Rough figures, taken from calculations and perturbed at random

According to approximate HSE06, Au on Si's site next to S on Si's site in diamond cubic Si (space group Fd-3m) has a (0/1-) acceptor level above the valence band of 1.08 eV.

At the approximate HSE06 level, the (V_Zn–V_Zn) defect complex in zinc-blende ZnTe (remark: the host may rearrange around v_Zn–v_Zn(0); v_Zn–v_Zn can rearrange into a lower defect) shows a (0/2-) transition level above the valence band of 0.56 eV.

At the approximate HSE06 level, the (B_N–Al_B) defect complex in h-boron nitride (space group P63/mmc, no. 194) shows a (1-/2-) double acceptor level above the valence band of 5.01 eV.

According to approximate HSE06, the (V_O–Y_Ge) defect complex in quartz-type germania (remark: a lower state of Y_Ge–v_O(+2) may be missing) has a (2+/1+) double donor level above the valence band of 0.93 eV.

At the approximate HSE06 level, the (Nb_Hf–In_Hf) defect complex in monoclinic hafnia shows a (0/1-) acceptor level above the valence band of 3.93 eV.

At the approximate HSE06 level, the (V_O–N_O) defect complex in baddeleyite (zirconium dioxide) shows a (0/1-) acceptor level above the valence band of 3.73 eV.

At the approximate HSE06 level, Cl on S's site next to F on S's site in 2H-MoS2 (space group P63/mmc) shows a (1+/0) donor level above the valence band of 0.85 eV.

At the approximate HSE06 level, the (V_Zn–V_Zn) defect complex in cubic zinc(II) selenide (remark: v_Zn–v_Zn can rearrange into a lower defect) shows a (3-/4-) transition level above the valence band of 2.64 eV.

At the approximate HSE06 level, the (V_Al–Si_Al) defect complex in θ-aluminum oxide (remark: the host may rearrange around Si_Al–v_Al(+1); the host may rearrange around Si_Al–v_Al(0)) shows a (1+/0) donor level above the valence band of 0.84 eV.

According to approximate HSE06, the (V_Sc–F_O) defect complex in cubic scandia (remark: the host may rearrange around F_O–v_Sc(+1)) has a (1+/2-) transition level above the valence band of 1.6 eV.

At the approximate HSE06 level, the (Mg_Hf–C_O) defect complex in ordered Hf0.5Zr0.5O2 (space group Pc, no. 7) (alloy in an ordered configuration) shows a (1-/2-) double acceptor level above the valence band of 3.23 eV.

According to approximate HSE06, the (Mg_Si–Al_Si) defect complex in β-silicon nitride (remark: the host may rearrange around Al_Si–Mg_Si(+1)) has a (1+/0) donor level above the valence band of 0.34 eV.

At the approximate HSE06 level, the (Si_C–P_C) defect complex in 4H-silicon carbide (space group P63mc, no. 186) shows a (2+/1+) double donor level above the valence band of -0.1 eV.

According to approximate HSE06, the (S_O–Hf_Si) defect complex in α-quartz silicon dioxide has a (1+/0) donor level above the valence band of 1.57 eV.

At the approximate HSE06 level, the (P_C–P_C) defect complex in C (carbon) (space group Fd-3m, no. 227) (remark: P_C–P_C(0) has rearranged away from the named sites; the host may rearrange around P_C–P_C(0)) shows a (2+/0) transition level above the valence band of 2.5 eV.

According to approximate HSE06, the (V_In–Li_Zn) defect complex in InGaZnO4 (IGZO) (space group P2/m, no. 10) (alloy in an ordered configuration) (remark: the host may rearrange around Li_Zn–v_In(-1); Li_Zn–v_In can rearrange into a lower defect) has a (1-/3-) transition level above the valence band of 1.57 eV.

At the approximate HSE06 level, the (V_Ga–Ca_Ga) defect complex in β-gallium(III) oxide (space group C2/m, no. 12) (remark: Ca_Ga–v_Ga(-3) may not be converged; Ca_Ga–v_Ga(-4) may not be converged; Ca_Ga–v_Ga can rearrange into a lower defect) shows a (3-/4-) transition level above the valence band of 2.44 eV.